{"compound": "Pnma LaLuO3(100) on F-43m TaRuSb(110)", "method": "ML-r²SCAN+rVV10 with HSE06 band edges", "VBO (film − the substrate) [eV]": -3.29}
{"compound": "GeAsSe (001) covered by trigonal Pr2O3 (01-11)", "method": "ML-r²SCAN+rVV10 with HSE06 band edges", "remark": "4f levels left out", "VBO (film − the substrate) [eV]": -0.26}
{"compound": "Si (100) covered by AlN (10-10), lattice match 2", "method": "ML-r²SCAN+rVV10 with HSE06 band edges", "VBO (film − the substrate) [eV]": -2.83}
{"compound": "Fm-3m CdO(100) on P2/c Lu2WO6(001)", "method": "ML-r²SCAN+rVV10 with HSE06 band edges", "VBO (film − the substrate) [eV]": 0.78}
{"compound": "CaMg2N2 (0001) covered by BaTiF6 (10-10)", "method": "ML-r²SCAN+rVV10 with HSE06 band edges", "VBO (film − the substrate) [eV]": -5.83}
{"compound": "hexagonal ZnS (0001)A [4H polytype] covered by SrCl2 (111)", "method": "ML-r²SCAN+rVV10 with HSE06 band edges", "VBO (film − the substrate) [eV]": -1.58}
{"compound": "FeP2 (101) covered by tetragonal HfO2 (001)", "method": "ML-r²SCAN+rVV10 with HSE06 band edges", "VBO (film − the substrate) [eV]": -3.53}
{"compound": "PdS (001) covered by SrTe (100)", "method": "ML-r²SCAN+rVV10 with HSE06 band edges", "VBO (film − the substrate) [eV]": 0.34}
{"compound": "FeAs2 (010) covered by Na2S (110)", "method": "ML-r²SCAN+rVV10 with HSE06 band edges", "VBO (film − the substrate) [eV]": -1.55}
{"compound": "NaAlF4 (010) covered by KPrS2 (0001)", "method": "ML-r²SCAN+rVV10 with HSE06 band edges", "remark": "4f levels left out", "VBO (film − the substrate) [eV]": 5.80}
{"compound": "FeP2 (101) covered by AlInAs2 (112) [zincblende (110)]", "method": "ML-r²SCAN+rVV10 with HSE06 band edges", "VBO (film − the substrate) [eV]": 0.01}
{"compound": "SrCN2 (01-12) covered by Ge (111)", "method": "ML-r²SCAN+rVV10 with HSE06 band edges", "VBO (film − the substrate) [eV]": 2.51}
{"compound": "NaMgF3 (010) covered by MgMoN2 (0001)", "method": "ML-r²SCAN+rVV10 with HSE06 band edges", "VBO (film − the substrate) [eV]": 7.04}
{"compound": "CuSbS2 (001) covered by HfS2 (0001)", "method": "ML-r²SCAN+rVV10 with HSE06 band edges", "VBO (film − the substrate) [eV]": -0.85}
{"compound": "TbVO4 (100) covered by ZnF2 (100)", "method": "ML-r²SCAN+rVV10 with HSE06 band edges", "remark": "4f levels left out", "VBO (film − the substrate) [eV]": -1.21}
{"compound": "Sr2Si (001) covered by WS2 (0001)", "method": "ML-r²SCAN+rVV10 with HSE06 band edges", "VBO (film − the substrate) [eV]": -0.95}
{"compound": "trigonal SiO2 (01-11) covered by KAlF4 (001)", "method": "ML-r²SCAN+rVV10 with HSE06 band edges", "VBO (film − the substrate) [eV]": 2.37}
{"compound": "R-3c Al2O3(0001) on I41/amd YVO4(100)", "method": "ML-r²SCAN+rVV10 with HSE06 band edges", "VBO (film − the substrate) [eV]": 0.85}
{"compound": "CuCrO2 (1-102) covered by hexagonal GaN (11-20)", "method": "ML-r²SCAN+rVV10 with HSE06 band edges", "VBO (film − the substrate) [eV]": -0.57}
{"compound": "GdTaO4 (001) covered by c-BN (100)", "method": "ML-r²SCAN+rVV10 with HSE06 band edges", "remark": "4f levels left out", "VBO (film − the substrate) [eV]": 1.88}
{"compound": "ZnO (0001)A covered by NiTiO3 (10-11)", "method": "ML-r²SCAN+rVV10 with HSE06 band edges", "VBO (film − the substrate) [eV]": -0.22}
{"compound": "P-3m1 Mg3Sb2(10-11) on F-43m BAs(110)", "method": "ML-r²SCAN+rVV10 with HSE06 band edges", "VBO (film − the substrate) [eV]": 0.29}
{"compound": "cubic C (111) covered by PrN (100)", "method": "ML-r²SCAN+rVV10 with HSE06 band edges", "remark": "4f levels left out", "VBO (film − the substrate) [eV]": 1.13}
{"compound": "CuInSe2 (101) covered by 4H SiC (0001)A", "method": "ML-r²SCAN+rVV10 with HSE06 band edges", "VBO (film − the substrate) [eV]": -0.96}